Output of a DFT surrogate.

## B₂C₁₈O₄F₁₂ (P2₁/c)
ML-r2SCAN+rVV10 results
bulk modulus B_0: 15 GPa

## TbRhSb (Pnma)
ML-r2SCAN results
remark: 4f levels left out
predicted band-gap energy: 0.0 eV

## ZnH₂ (I4̄2d)
ML-r2SCAN results
optical dielectric constant calculated with r2SCAN: 3.7

## melt-quenched amorphous Hf₂₃.₇Si₇.₁Al₃O₆₆.₂
ML-r2SCAN+rVV10 results
remark: a learned potential made the glass
density (d): 7.5 g/cm³

## Y₇AlW₈O₃₂ (Fmmm)
ML-r2SCAN+U results
predicted band-gap energy: 1.6 eV

## Ti₃InN(100)/bcc W(110) junction
ML-r2SCAN+rVV10 results
remark: this method failed a lab check
W_sep: 4.5 J/m2

## Ac3LaMn3NiO12 (C222)
ML-r2SCAN+U results
shear modulus of elasticity: 83 GPa

## La₆CrSn₂S₁₄ (P1)
ML-r2SCAN results
m_h*: 16 m₀

## Cr(110)/WO₂(100) (tugarinovite structure)
ML-r2SCAN+rVV10 results
remark: this method failed a lab check
W_sep: 2.7 J/m2

## BaIBr (Pnma)
ML-r2SCAN+rVV10 results
shear modulus of elasticity: 13 GPa

## Ca₃Cu₄Zn₂ (C2/m)
ML-r2SCAN results
bulk modulus B_0: 54 GPa

## Sr₄ScSbO₈ (Cmmm), neutral Sr vacancy defect (VSr), strontium-rich environment
ML-r2SCAN results
formation energy E_f: 8.6 eV

## (Ce,Sc)O_x-inserted amorphous SiO₂/HfO₂ (inserted cations: 50% Ce, 50% Sc)
ML-r2SCAN results
remark: a learned potential made the glass; this method failed a lab check; the HfO2 is largely crystalline
Vth change: -0.38 V

## Ti₄In₁₅As₃C₁₅N₁₂ (P1̄), (1 0 1̄) surface, from the bulk band edges
ML-HSE06 results
E_vac − E_VBM: 4.5 eV

## Cs₇CdCo₃Bi₂Sb₂ (P2₁/c)
ML-r2SCAN+rVV10 results
ΔE_f: -0.3 eV per atom

## Al2InN3 (P-1)
ML-r2SCAN results
r2SCAN-BTE orientationally averaged lattice thermal conductivity at 300 K in the isotopically pure limit: 49 W/m·K

## 4H-SiC(0001) with a NbRh overlayer
ML-r2SCAN with HSE06 band edges results
remark: this method failed a lab check
n-type Schottky barrier: 1.2 eV

## CdGeO₃ (Pmma), (0 0 1) surface
ML-r2SCAN results
E_vac − E_VBM: 6.8 eV

## Ir(111)/SrSnO₃(001) (orthorhombic perovskite structure)
ML-r2SCAN+rVV10 with HSE06 band edges results
n-type Schottky barrier: 0.7 eV

## Fe₀.₆Si₀.₄O₁.₄/GaN heterojunction
ML-r2SCAN with hybrid band edges results
remark: a learned potential made the glass; this method failed a lab check
CBO (insulator relative to the semiconductor): 2.3 eV

## PbF₄(001)/LaOBr(001) junction
ML-r2SCAN+rVV10 results
remark: this method failed a lab check
W_sep: 0.4 J/m2

## melt-quenched amorphous germanium-silicon-arsenic-antimony-selenium (6 at.% Ge, 22 at.% Si, 29 at.% As, 28 at.% Sb and 15 at.% Se)
an ML model of a learned potential results
mass per unit volume: 4.8 g/cm³

## Ce₂HfC₃ (P3̄m1), neutral C vacancy defect (VC), carbon-rich environment
ML-r2SCAN results
formation energy E_f: 0.1 eV

## La₅Ta₃O₁₂ (R3̄), neutral O vacancy defect (VO), oxygen-rich environment
ML-r2SCAN results
formation energy E_f: 6.1 eV

## ZnSb2P2O8 (Ibca)
ML-r2SCAN+U results
shear modulus of elasticity: 26 GPa

## Mg₂HfZr₄TiN₈ (I4/mmm), (0 0 1) surface
ML-RPBE results
adsorption energy of atomic carbon at the GGA-RPBE level: 3.5 eV

## TlGaP₅N₇ (P2/c)
ML-r2SCAN results
remark: without LO-TO splitting
highest Γ-point phonon frequency: 1245 cm^-1

## BaNaSrAsF₁₀ (I4cm), T = 300 K
ML-r2SCAN results
κ_L (isotopically pure): 0.8 W/m·K

## Tl in Mo at 500 K
ML-r2SCAN results
free energy of grain boundary segregation: -1.4 eV

## Zn₃BeAl₈O₁₆ (I4̄2d), O vacancy defect (VO)
ML-DD-RSH-CAM results
remark: further charges may be stable
E(0/1-) - E_VBM: 7.7 eV

## Al₀.₅In₀.₅O₁.₀₉N₀.₂₇/GaN heterojunction
ML-r2SCAN with hybrid band edges results
remark: a learned potential made the glass; this method failed a lab check
CBO (insulator relative to the semiconductor): -0.6 eV

## MgCd₄O₅ (R3̄m)
ML-r2SCAN results
ΔE_f: -1.5 eV per atom